# Approximate values from a learned model for known or invented materials (not calculations)

We ran ML-r²SCAN on Hf1 Sn1 Zn6 (space group Amm2) and found that its plasma frequency is 4.93 eV.
We ran ML-r2SCAN+rVV10 with HSE06 band edges on Mo(110) on BiOCl(001) (matlockite structure) and found that its Φ<sub>Bn</sub> is -0.10 eV.
We ran ML-r2SCAN+U on a learned potential's paths on Ca migration by the vacancy mechanism in CaGa2O4 (space group P21/c) (charge: 2, path: the easiest) and found that its diffusion energy barrier is 1.82 eV.
When the (010) surface of BaSr2Ag (space group Cmcm) is calculated with an ML model of the study of adsorption in HSE06+D4 (starting from r2SCAN's structures), the energy of adsorption of hydrogen from D4-corrected HSE06 is -0.71 eV.
We ran ML-r²SCAN on tetragonal SSb<sub>3</sub>Th<sub>2</sub> (space group P4mm) and found that its bulk modulus B<sub>0</sub> is 85 GPa.
We ran an ML model of a learned potential on amorphous silicon scandium tantalum oxynitride (Sc/(Si+Sc+Ta) = 0.26, Ta/(Si+Sc+Ta) = 0.13, N/(N+O) = 0.4) and found that its mass density is 3.82 g/cm³.
We ran ML-HSE06+SOC on an InAs<sub>0.375</sub>P<sub>0.625</sub>/Hg<sub>0.3125</sub>Cd<sub>0.6875</sub>S<sub>0.625</sub>Se<sub>0.375</sub> heterostructure, coherently strained to (001)-oriented GaSb (remark: this method failed a lab check) and found that its valence band step from the second layer to the first layer is 0.54 eV.
When In hopping between interstitial positions in tetragonal ordered Ga<sub>0.5</sub>In<sub>0.5</sub>P (space group P-4m2) (ion charge: 3, path: the easiest) is calculated with ML-r2SCAN on a learned potential's paths, the diffusion energy barrier is 0.83 eV.
When the Nb<sub>3</sub>Ni/a-HfO<sub>2</sub> interface is calculated with ML-r²SCAN (remark: a learned potential made the glass; this method failed a lab check), the Φ<sub>m</sub>,eff is 3.79 eV.
We ran ML-r²SCAN on Ni and Pt on each other's sites in La3Ni2Pt2Ge4 (space group Immm) (charge: 0) and found that its swap energy ΔE<sub>swap</sub> for two nearby atoms is 0.21 eV.
When tetragonal Al<sub>2</sub>Pd<sub>5</sub>Ti<sub>10</sub>Zn<sub>5</sub> (space group P4/mmm) is calculated with ML-r²SCAN, the formation energy from the elements is -0.44 eV/atom.
When the (105) surface plane of tetragonal C<sub>5</sub>N<sub>2</sub>Zn<sub>13</sub> (space group I-4m2) is calculated with ML-r²SCAN, the surface energy σ is 0.85 J m⁻².
We ran ML-HSE06 on monoclinic AmI<sub>4</sub>Pb (space group C2/m) and found that its optical permittivity ε<sub>opt</sub> is 4.79.
We ran ML-r²SCAN on a neutral As vacancy in orthorhombic As<sub>3</sub>Mo<sub>4</sub> (space group Cmcm) (under arsenic-rich conditions) and found that its defect formation enthalpy ΔH<sub>f</sub> is 2.48 eV.
We ran ML-r2SCAN+rVV10 with HSE06 band edges on monoclinic AlGa<sub>3</sub>N<sub>4</sub>(010) [wurtzite (11-20)] on a rhombohedral RbNdS<sub>2</sub>(10-14) substrate (remark: 4f levels left out) and found that its valence band step from the substrate to the film is -0.02 eV.
When a β-Al<sub>1.5</sub>In<sub>0.25</sub>Ga<sub>0.25</sub>O<sub>3</sub>/β-Al<sub>1.25</sub>In<sub>0.5</sub>Ga<sub>0.25</sub>O<sub>3</sub> heterostructure, coherently strained to (001)-oriented β-Al<sub>0.75</sub>Ga<sub>1.25</sub>O<sub>3</sub> is calculated with an ML model of a dielectric-dependent hybrid+SOC (remark: this method failed a lab check), the valence band step from the second layer to the first layer is -0.25 eV.